Rough figures, taken from calculations and perturbed at random.

According to approximate dielectric-dependent hybrid + SOC, the hole barrier from the first layer into the second for the junction between PbSnO3 and PbZrO3 on NdScO3(001) equals about -0.41 eV.
This section concerns a strontium-for-hafnium substitution next to a lanthanum-for-hafnium substitution in HfO2 (Pca21), whose metastable transition level below conduction band (-2/-3) in approximate HSE is 5.13 eV.
The approximate HSE prediction for the transition level above valence band (+1/0) of a magnesium-for-tin substitution in rutile SnO2 (remark: the host may rearrange around Mg_Sn(+1)) is about 0.79 eV.
Within approximate r2SCAN+rVV10 with HSE06 band edges, the electron barrier from the lower sheet into the upper for 1L-HfS3/1L-Bi2Te2S comes to about 0.71 eV.
For a zirconium-for-indium substitution next to a nitrogen-for-oxygen substitution in bixbyite In2O3 (Ia-3), approximate HSE gives the metastable transition level above valence band (+2/+1) as about 1.36 eV.
Density functional theory with approximate r²SCAN puts the segregation energy at the deepest site for Al alloyed with Zr (T = 450 K) at -0.42 eV.
[approximate HSE] The metastable transition level below conduction band (+2/+1) for a nitrogen-for-oxygen substitution next to a germanium-for-zirconium substitution in monoclinic ZrO2 (P21/c) is 3.6 eV.
